Machine-learning estimates, not calculations

{"compound": "cubic LiAlSi (110) with a hexagonal Zr2InN (0001) overlayer", "method": "ML-r2SCAN+rVV10", "remark": "this method failed a lab check: work of separation", "work of separation [J m⁻²]": 2.93}
{"compound": "rhombohedral Al2O3 (0001) with a cubic Na2S (111) overlayer", "method": "ML-r2SCAN+rVV10", "work of separation [J m⁻²]": 2}
{"compound": "monoclinic La2Si2O7 (001) with an orthorhombic DyCl3 (010) overlayer", "method": "ML-r2SCAN+rVV10", "work of separation [J m⁻²]": 0.45}
{"compound": "cubic TiTc (100) with an orthorhombic ZrSi2 (021) overlayer", "method": "ML-r2SCAN+rVV10", "work of separation [J m⁻²]": 4.99}
{"compound": "tetragonal AgAlSe2 (101) with a cubic ErSb (100) overlayer", "method": "ML-r2SCAN+rVV10", "remark": "this method failed a lab check: work of separation", "work of separation [J m⁻²]": 0.83}
{"compound": "NiAl (110)/GeO2 (100) (rutile structure) interface", "method": "ML-r2SCAN+rVV10", "remark": "this method failed a lab check: a work of adhesion's change between two substrates", "work of separation [J m⁻²]": 1.02}
{"compound": "CoAl (110)/Nb2O5 (111) (B-type pentoxide type) interface", "method": "ML-r2SCAN+rVV10", "remark": "this method failed a lab check: a work of adhesion's change between two substrates", "work of separation [J m⁻²]": 1.35}
{"compound": "cubic SrTl (100) with a tetragonal MnIr (112) overlayer", "method": "ML-r2SCAN+rVV10", "work of separation [J m⁻²]": 2.68}
{"compound": "tetragonal MnIr (112) with a tetragonal Y2BiO2 (103) overlayer", "method": "ML-r2SCAN+rVV10", "work of separation [J m⁻²]": 1.98}
{"compound": "orthorhombic BaCl2 (100) with a hexagonal Ti (10-10) overlayer", "method": "ML-r2SCAN+rVV10", "remark": "this method failed a lab check: work of separation", "work of separation [J m⁻²]": 1.08}
{"compound": "I4/mcm CoSn2(100) on I4/m Ti4O5(100)", "method": "ML-r2SCAN+rVV10", "work of separation [J m⁻²]": 1.77}
{"compound": "orthorhombic Ca3SiO (110) with a hexagonal ZrTe (11-20) overlayer", "method": "ML-r2SCAN+rVV10", "remark": "this method failed a lab check: work of separation", "work of separation [J m⁻²]": 1.29}